formula  space group  functional  hole effective mass in the ab plane [m_0]
K6Sn3Au2S (potassium tin gold sulfide)  R-3c  ML-r²SCAN+rVV10  2.30
Mg7MnGa6O18  R-3  ML-r²SCAN+U  7.5
Cs3CaMn2Cl9 (cesium calcium manganese chloride)  P-3m1  ML-r²SCAN+U+rVV10  5.2
BiBF5  P4/n  ML-r²SCAN  2.79
LaCl3  P63/m  ML-r²SCAN+rVV10  3.8
AcGaB2O6  R-3  ML-r²SCAN  2.12
Cs2BaS2O6  R-3m  ML-r²SCAN  6.6
Ce4WS10  I4/m  ML-r²SCAN+U  3.2
KSnAs (potassium tin arsenide)  P63mc  ML-r²SCAN+rVV10  1.18
K2La2Al2O7 (potassium lanthanum aluminum oxide)  P-3m1  ML-r²SCAN  2.67
BaBeCl4  I41/amd  ML-r²SCAN+U+rVV10  3.07
FrNiI3 (francium nickel iodide)  P63/mmc  ML-r²SCAN+U+rVV10  1.05
SnF3 (tin fluoride)  R-3m  ML-r²SCAN  2.36
TlWBr6 (thallium tungsten bromide)  R-3m  ML-r²SCAN+rVV10  1.64
Ca3SrSiN4  I41/a  ML-r²SCAN  4.8
BaSrRe2W4O12  R-3  ML-r²SCAN  2.39
AcBZrO6  P312  ML-r²SCAN  3.3
BeAl2Se4 (beryllium aluminum selenide)  R-3m  ML-r²SCAN+rVV10  0.89
AuLuO3 (gold lutetium oxide)  R-3  ML-r²SCAN  2.89
LaLuO3 (lanthanum lutetium oxide)  R-3  ML-r²SCAN  2.45
ordered K0.5Cs0.5F  R-3m  ML-r²SCAN  5.9
Cs4Hf2BrCl7F4  I4/mmm  ML-r²SCAN+rVV10  4.1
Zn2Ti3O8 (zinc titanium oxide)  P63mc  ML-r²SCAN  4.3
FrNa2La4TlS8  P-6m2  ML-r²SCAN  1.79
AcScMoO6  P312  ML-r²SCAN  2.15
RaAg2Si2O6  P-3  ML-r²SCAN+rVV10  3.3
Al2GaSb3 (aluminum gallium antimonide)  I-4m2  ML-r²SCAN+rVV10  0.35
CaTlMoF6  P312  ML-r²SCAN  7.8
LaSeF (lanthanum fluoride selenide)  P-6m2  ML-r²SCAN  1.12
TlRb4SbCl12  I41/amd  ML-r²SCAN+rVV10  2.48
LiLa5S8 (lithium lanthanum sulfide)  I-4  ML-r²SCAN  1.04
Tl2CdBe2F8 (thallium cadmium beryllium fluoride)  R-3m  ML-r²SCAN+rVV10  3.3